A fitted model's guesses for known or invented materials (not calculations)

Sr7ZnMn16F48 (P31m) / ML-DFT-r2SCAN / shear modulus 22.3 GPa
Ca4SnTe5 (No. 166) / ML-r2SCAN+rVV10 / shear modulus 27.0 GPa
V5Cu (Cmmm) / ML-r2SCAN+rVV10 / shear modulus 59 GPa
Ti7In3Si7Bi9O50 (No. 166) / ML-DFT-r2SCAN / shear modulus 80 GPa